| compound | symmetry | theory | ε″ (interband, 1.5 eV) |
|---|---|---|---|
| CuCo8S8 | Fm-3m | ML-r²SCAN | 26.5 |
| GdCuSn | P63mc | ML-r²SCAN | 23.4 |
| Bi3La2MgNi4 | P-4m2 | ML-r²SCAN | 17.7 |
| Ca4GaMg2Pd2Zn7 | Cm | ML-r²SCAN | 22.2 |
| Ca5Cu5Bi6Te20As4 | R3m | ML-r2SCAN+rVV10 | 11.6 |
| Ag2P2Pb | Cmcm | ML-r²SCAN | 13.6 |
| Ir3La3LiO21P8 | P3m1 | ML-r²SCAN | 0.408 |
| Ge3Rh7 | C2/m | ML-r²SCAN | 40.0 |
| BePt2RhTe6 | R-3m | ML-r2SCAN+U | 22.6 |
| Nb4Pt3Rh16Sc9 | C2/m | ML-r²SCAN | 31.1 |
| Cr2NiPt | P4/mmm | ML-r²SCAN | 28.5 |
| Au8Ba3Ga2In3Mg3 | Cmcm | ML-r²SCAN | 22.5 |